| compound | space group | functional | elastic modulus [GPa] |
|---|---|---|---|
| Ba7LaRh3 | Cm | ML-DFT (r2SCAN) | 15.3 |
| Mn3MoO6 | R-3 | ML-r2SCAN+U | 137 |
| C2NdTaY | Cmmm | ML-DFT (r2SCAN) | 175 |
| Mg2SeTe | P2_1 | ML-r2SCAN+rVV10 | 39.5 |
| Cu2F5Mg | Cmce | ML-r2SCAN+U | 71 |
| Rh2SV3 | P6_3/mmc | ML-DFT (r2SCAN) | 230 |
| CuAs4Te8 | F-43m | ML-DFT-PBEsol | 26.3 |
| Nb3PtSi4Tb2 | P-4m2 | ML-DFT (r2SCAN) | 191 |